Surrogate-model predictions

{"compound": "hexagonal TaSi2(10-10) deposited on hexagonal Mg(0001)", "method": "ML-predicted r2SCAN+rVV10", "interface separation energy [J/m2]": 2}
{"compound": "R-3m Pt2Te3(0001) on C2/m Nb6C5(110)", "method": "ML-predicted r2SCAN+rVV10", "interface separation energy [J/m2]": 1.7}
{"compound": "I-4 Ni3P(110) on R-3m RbErS2(10-14)", "method": "ML-predicted r2SCAN+rVV10", "remark": "this method failed a lab check: work of separation", "interface separation energy [J/m2]": 0.9}
{"compound": "orthorhombic BaCu4S3(010) deposited on cubic Ge(100)", "method": "ML-predicted r2SCAN+rVV10", "interface separation energy [J/m2]": 0.9}